Estimates for ideal, clean interfaces

Task: estimate the ML-predicted r2SCAN+rVV10 result for Im-3m V(110) on P63mc CdS(0001)B (remark: this method failed a lab check: work of separation).
Answer: W_sep 3.14 J m-2

Task: estimate the ML-predicted r2SCAN+rVV10 result for fcc Pt (111) on a L21 Co2FeAl (111) substrate.
Answer: W_sep 4.38 J m-2

Task: estimate the ML-predicted r2SCAN+rVV10 result for tetragonal ZnSnAs2 (100) on a tetragonal ZnGa2Te4 (100) substrate.
Answer: W_sep 0.71 J m-2

Task: estimate the ML-predicted r2SCAN+rVV10 result for hexagonal LaZn5 (10-10) on a hexagonal LaSeF (10-12) substrate (remark: this method failed a lab check: work of separation).
Answer: W_sep 1.68 J m-2

Task: estimate the ML-predicted r2SCAN+rVV10 result for Fm-3m LaTe(100) on F-43m ScPtSb(110) (remark: this method failed a lab check: work of separation).
Answer: W_sep 1.27 J m-2

Task: estimate the ML-predicted r2SCAN+rVV10 result for cubic TlBr (110) on a tetragonal Tb2O2Te (103) substrate.
Answer: W_sep 0.67 J m-2

Task: estimate the ML-predicted r2SCAN+rVV10 result for I4/mmm Bi2O2Se(101) on Imma Zn2SnO4(001) [spinel (100)].
Answer: W_sep 1.09 J m-2

Q: What does ML-predicted r2SCAN+rVV10 give for Cmcm SrSn(010) on I4/mmm Sr4As2O(101) (remark: this method failed a lab check: work of separation)?
A: The W_sep is 0.74 J m-2.

Task: estimate the ML-predicted r2SCAN+rVV10 result for P-3m1 Pd3P2S8(0001) on P-3m1 Sm2O2S(0001).
Answer: W_sep 0.26 J m-2

Q: What does ML-predicted r2SCAN+rVV10 give for orthorhombic perovskite NaMgF3 (001) on a cubic GaSb (110) substrate?
A: The W_sep is 0.28 J m-2.

Q: What does ML-predicted r2SCAN+rVV10 give for trigonal CdAs2O6 (10-12) on a cubic BaTe (100) substrate?
A: The W_sep is 1.19 J m-2.

Task: estimate the ML-predicted r2SCAN+rVV10 result for cubic YMg (100) on a tetragonal ThOS (001) substrate (remark: this method failed a lab check: work of separation).
Answer: W_sep 1.71 J m-2

Q: What does ML-predicted r2SCAN+rVV10 give for body-centered tetragonal In (101) on an orthorhombic Na2S5 (110) substrate (remark: this method failed a lab check: work of separation)?
A: The W_sep is 0.38 J m-2.

Task: estimate the ML-predicted r2SCAN+rVV10 result for hexagonal Ru (10-11) on a SiO2 (001) [P4_12_12] substrate (remark: this method failed a lab check: work of separation).
Answer: W_sep 2.25 J m-2

Q: What does ML-predicted r2SCAN+rVV10 give for Pnma Pd3B(001) on Fd-3m MgSc2S4(110) (remark: this method failed a lab check: work of separation)?
A: The W_sep is 1.2 J m-2.

Task: estimate the ML-predicted r2SCAN+rVV10 result for R-3 BaSnF6(11-20) on I4/mmm SrO2(001).
Answer: W_sep 0.48 J m-2

Q: What does ML-predicted r2SCAN+rVV10 give for hexagonal Pt2Ge (10-11) on a cubic LaPb3 (100) substrate?
A: The W_sep is 2.46 J m-2.

Task: estimate the ML-predicted r2SCAN+rVV10 result for R-3m PtTe(0001) on Pm-3m NdCd(111).
Answer: W_sep 1.92 J m-2

Task: estimate the ML-predicted r2SCAN+rVV10 result for Fm-3m Th(111) on Fm-3m Rh(111).
Answer: W_sep 5.08 J m-2

Task: estimate the ML-predicted r2SCAN+rVV10 result for Ca (111) on top of ZrO2 (001) (tetragonal zirconia structure) (remark: this method failed a lab check: a work of adhesion's change between two substrates).
Answer: W_sep 1.55 J m-2

Task: estimate the ML-predicted r2SCAN+rVV10 result for hexagonal ZrB2 (0001) on a cubic GaN (111)A substrate (remark: this method failed a lab check: work of separation).
Answer: W_sep 5.38 J m-2

Q: What does ML-predicted r2SCAN+rVV10 give for tetragonal Hf5Te4 (110) on a B2 ErMg (100) substrate?
A: The W_sep is 1.72 J m-2.

Q: What does ML-predicted r2SCAN+rVV10 give for sulvanite-type Cu3VSe4 (110) on a trigonal Si3N4 (10-10) substrate?
A: The W_sep is 1.4 J m-2.

Task: estimate the ML-predicted r2SCAN+rVV10 result for orthorhombic TiGe2 (001) on a fcc Cu (110) substrate.
Answer: W_sep 2.64 J m-2